Surrogate-model predictions

1. zinc-blende ZnSe (F-43m), Al on Zn's site next to B on Zn's site: surrogate HSE06 association energy (neutral defects, energy cost of separating the pair) 0.55 eV
2. monoclinic HfO2 (P21/c), vacancy of O next to interstitial Cu: ML-estimated HSE06 association energy ((V_O-Cu_i) (q = +1) from V_O (q = 0) + Cu_i (q = +1), energy cost of separating the pair) 1.59 eV
3. wurtzite beryllium oxide (P6_3mc), P_Be–V_Be complex: surrogate HSE06 association energy ((P_Be-V_Be) (q = +2) from P_Be (q = +3) + V_Be (q = -1), energy cost of separating the pair) 2.16 eV
4. diamond cubic Si (Fd-3m), Ag on Si's site next to Zn on Si's site: ML-estimated HSE06 association energy ((Ag_Si-Zn_Si) (q = 0) from Ag_Si (q = 0) + Zn_Si (q = 0), energy cost of separating the pair) 1.8 eV
5. 4H-silicon carbide, I_C–C_i complex: estimated HSE06 association energy ((I_C-C_i) (q = -1) from I_C (q = 0) + C_i (q = -1), energy cost of separating the pair) 2.72 eV
6. magnesium oxide (Fm-3m), C_Mg–P_O complex: surrogate HSE06 association energy ((C_Mg-P_O) (q = +1) from C_Mg (q = +2) + P_O (q = -1), energy cost of separating the pair) 4.08 eV
7. rutile SnO2 (P42/mnm), Fe on Sn's site next to S on O's site: surrogate HSE06 association energy ((Fe_Sn-S_O) (q = +6) from Fe_Sn (q = +2) + S_O (q = +4), energy cost of separating the pair) 0.58 eV
8. β-silicon nitride (P6_3/m), Be_Si–H_i complex: estimated HSE06 association energy ((Be_Si-H_i) (q = 0) from Be_Si (q = -1) + H_i (q = +1), energy cost of separating the pair) 1.49 eV
9. alpha-Al2O3 (R-3c), Ca on Al's site next to interstitial Ni: surrogate HSE06 association energy (neutral defects, energy cost of separating the pair) 4.15 eV
10. anatase TiO2 (I41/amd), Lu on Ti's site next to Y on Ti's site: ML-HSE06 association energy (Fermi energy at the conduction band edge, energy cost of separating the pair) -0.16 eV
11. diamond-cubic Ge (Fd-3m), interstitial Li next to interstitial Li: estimated HSE06 association energy ((Li_i-Li_i) (q = 0) from Li_i (q = +1) + Li_i (q = +1) + 2 e⁻, energy cost of separating the pair) 0 eV
12. zinc-blende SiGe (F-43m), C on Si's site next to O on Si's site, an ordered alloy: ML-predicted HSE06 association energy (Fermi energy at the conduction band edge, energy cost of separating the pair) 0.33 eV
13. hexagonal gallium nitride, C_Ga–Ca_Ga complex: estimated HSE06 association energy ((C_Ga-Ca_Ga) (q = 0) from C_Ga (q = +1) + Ca_Ga (q = -1), energy cost of separating the pair) 1.17 eV
14. beta-gallium oxide, pair made of a hafnium substitutional on gallium and vanadium at an interstitial site: ML-estimated HSE06 association energy ((Hf_Ga-vanadium_i) (q = +3) from Hf_Ga (q = +1) + vanadium_i (q = +2), energy cost of separating the pair) -0.84 eV
15. low quartz (silica), Li_Si–Zn_Si complex: estimated HSE06 association energy (neutral defects, energy cost of separating the pair) 3.36 eV
16. cubic yttrium oxide, H_i–Li_i complex: surrogate HSE06 association energy ((H_i-Li_i) (q = +2) from H_i (q = +1) + Li_i (q = +1), energy cost of separating the pair) -0.19 eV